Machine-learning estimates, not calculations

Q: What does surrogate r2SCAN+rVV10 give for a film of AgMg(110) on NaF(110) (rock salt type) (remark: this method failed a lab check: a work of adhesion's change between two substrates)?
A: The ideal work of separation is 0.75 J/m^2.

Q: What does surrogate r2SCAN+rVV10 give for Fm-3m Co(100) on Pmmn Cu3Al(001)?
A: The ideal work of separation is 3.69 J/m^2.